Within ML-r²SCAN, melt-quenched amorphous silicon boron aluminum oxynitride (B/(Si+B+Al) = 0.11, Al/(Si+B+Al) = 0.08, N/(N+O) = 0.55) (remark: a learned potential made the glass) is found to have a static dielectric constant of 6.44.
melt-quenched amorphous B<sub>0.42</sub>Ge<sub>0.25</sub>Al<sub>0.23</sub>P<sub>0.1</sub>O<sub>1.73</sub> was studied in ML-r²SCAN (remark: a learned potential made the glass), where its static dielectric constant equals 4.90.
Within ML-r²SCAN, melt-quenched amorphous B<sub>0.48</sub>K<sub>0.32</sub>Al<sub>0.11</sub>Si<sub>0.09</sub>O<sub>1.23</sub> (remark: a learned potential made the glass) is found to have a static dielectric constant of 5.64.
Within ML-r²SCAN, melt-quenched amorphous Y<sub>0.63</sub>Bi<sub>0.21</sub>Si<sub>0.16</sub>O<sub>1.58</sub> (remark: a learned potential made the glass) is found to have a static dielectric constant of 18.1.
Within ML-r²SCAN, melt-quenched amorphous Si<sub>0.47</sub>Ba<sub>0.28</sub>La<sub>0.25</sub>O<sub>1.59</sub> (remark: a learned potential made the glass) is found to have a static dielectric constant of 12.4.
Within ML-r²SCAN, amorphous Te70Zr30 oxide (remark: a learned potential made the glass) is found to have a static dielectric constant of 18.9.
Within ML-r²SCAN, melt-quenched amorphous Al<sub>0.36</sub>Mg<sub>0.33</sub>Si<sub>0.31</sub>O<sub>1.49</sub> (remark: a learned potential made the glass) is found to have a static dielectric constant of 7.37.
amorphous (ZnO)₀.₆₄(GeO₂)₀.₂₂(HfO₂)₀.₁₄ was studied in ML-r²SCAN (remark: a learned potential made the glass), where its static dielectric constant equals 13.0.
amorphous Ti91H9 oxide was studied in ML-r²SCAN (remark: a learned potential made the glass), where its static dielectric constant equals 30.6.
Within ML-r²SCAN, melt-quenched amorphous In<sub>0.52</sub>Sn<sub>0.32</sub>Ga<sub>0.16</sub>O<sub>x</sub> (remark: a learned potential made the glass) is found to have a static dielectric constant of 15.1.
Within ML-r²SCAN, amorphous Hf35La29Nb23Mo13 oxide (remark: a learned potential made the glass) is found to have a static dielectric constant of 20.4.
amorphous Hf72Al14Zr8Si6 oxide was studied in ML-r²SCAN (remark: a learned potential made the glass), where its static dielectric constant equals 17.1.
Within ML-r²SCAN, amorphous Al62Y29B9 oxynitride with 48% N (remark: a learned potential made the glass) is found to have a static dielectric constant of 12.7.
Within ML-r²SCAN, melt-quenched amorphous Ti<sub>0.53</sub>Al<sub>0.28</sub>Ca<sub>0.19</sub>O<sub>1.67</sub> (remark: a learned potential made the glass) is found to have a static dielectric constant of 18.2.
melt-quenched amorphous aluminum zirconium hafnium oxynitride (Zr/(Al+Zr+Hf) = 0.33, Hf/(Al+Zr+Hf) = 0.22, N/(N+O) = 0.11) was studied in ML-r²SCAN (remark: a learned potential made the glass), where its static dielectric constant equals 16.8.
melt-quenched amorphous aluminum silicon oxynitride (Si/(Al+Si) = 0.46, N/(N+O) = 0.37) was studied in ML-r²SCAN (remark: a learned potential made the glass), where its static dielectric constant equals 8.0.